## TaTlBr3F3 in R3m, no. 160
ML-r²SCAN+rVV10 results
effective hole mass: 1.53 m0

## tetragonal YSi2(001)/rhombohedral Sb2Te3(0001) junction
ML-r²SCAN+rVV10 results
remark: this method failed a lab check
work of separation (WoS): 0.45 J/m^2

## amorphous Zn-Sn-O (cation ratio Zn:Sn = 84:16)
ML-r²SCAN+rVV10 results
remark: a learned potential made the glass
Young's modulus: 100 GPa

## amorphous HfNbScZrOx (Hf:Nb:Sc:Zr = 51:34:9:6)
ML-r²SCAN+rVV10 results
remark: a learned potential made the glass
mass density (ρ): 6.96 g/cm³

## amorphous TiGaZrOx (Ti:Ga:Zr = 38:38:24)
ML-DFT (r2SCAN) results
remark: a learned potential made the glass
dielectric constant κ (static): 19.9

## orthorhombic ScSi(001) on top of proustite Ag3AsS3(11-20)
ML-r²SCAN+rVV10 with HSE06 band edges results
remark: this method failed a lab check
Ec − EF at the interface: 0.98 eV

## LaPd5Ga7 in Imm2
ML-DFT (r2SCAN) results
E_form: -0.65 eV atom⁻¹

## crystalline NbRe deposited on a-Al2O3
ML-DFT (r2SCAN) results
remark: a learned potential made the glass; this method failed a lab check
Φm,eff: 4.20 eV

## amorphous Si-Ta-Ti-O-N (cation ratio Si:Ta:Ti = 71:17:12, N/(N+O) = 0.39)
ML-hybrid DFT (HSE06) results
remark: a learned potential made the glass
predicted band gap Eg including band-tail states: 3.08 eV

## Sr2Zr6O13 in Pmn21
ML-r²SCAN+U and HSE06 results
εs: 34.1

## BaAsO4B in Pnma, no. 62, barium diffusion via vacancies, ion charge: 2, path: the easiest
ML-r²SCAN on a learned potential's paths results
migration energy: 1.55 eV

## amorphous Al82Zr10Lu8 oxide
ML-r²SCAN+rVV10 results
remark: a learned potential made the glass
formation energy: -3.33 eV atom⁻¹

## amorphous zinc tin silicon oxide (Sn/(Zn+Sn+Si) = 0.1, Si/(Zn+Sn+Si) = 0.1)
ML-r²SCAN+rVV10 results
remark: a learned potential made the glass
Young's modulus: 95 GPa

## Ca2SiO4 in I4/mmm, no. 139, lanthanum substituting for calcium, under the most favorable growth conditions for the defect
ML-r²SCAN with HSE06 band edges results
remark: further charges may be stable
midgap formation energy: -0.02 eV

## amorphous Ge75Zr25 oxide
ML-r²SCAN+rVV10 results
remark: a learned potential made the glass
Young's modulus: 63 GPa

## Zn6Ir2Mg in R-3m, no. 166
ML-DFT (r2SCAN) results
compression modulus: 141 GPa

## Zn3CrN4 in P2/c
ML-DFT (r2SCAN) results
compression modulus: 149 GPa

## Sr4BiPI2 in P2/m, (221) surface
ML-r²SCAN+rVV10 results
surface energy γ: 0.46 J/m^2

## Al4CuPd in I4/mmm, no. 139
ML-DFT (PBEsol) results
resistivity ρ at 300 K: 5.8 μΩ·cm

## bilayer CoSb2O3Br2
ML-r²SCAN+rVV10 results
remark: this method failed a lab check
reversible work of separation per unit interface area: 0.251 J/m^2

## ordered Sc1.5Al0.5N in P63/mmc, no. 194, (30-31) surface
ML-DFT (PBEsol) results
E_vac − EF: 3.09 eV

## amorphous Ge–Se–S (19 at.% Ge, 3 at.% Se and 78 at.% S)
ML-r²SCAN with HSE06's shift results
remark: a learned potential made the glass; this method failed a lab check
predicted Tauc bandgap Eg: 2.38 eV

## MgCuRbF6 in Imma, no. 74
ML-hybrid DFT (HSE06) results
predicted bandgap: 3.52 eV

## Zn3Cu3Si2 in Cmcm, no. 63
ML-DFT (r2SCAN) results
predicted bandgap: 0.00 eV